Machine-learning estimates, not calculations

Formula & Space group & Case & Method & Remark & Result \\
\hline
zinc-blende InP & F-43m & interstitial Na with an extra P atom between lattice sites as its nearest neighbour & ML-HSE06 & shallow levels aren't counted & +2/+1 level relative to the VBM 0.63 eV \\
wurtzite AlN & - & Sn at a site normally held by Al as a nearest neighbour of an extra H atom between lattice sites & surrogate HSE06 & shallow levels aren't counted & thermodynamic +2/0 level above the valence band 2.44 eV \\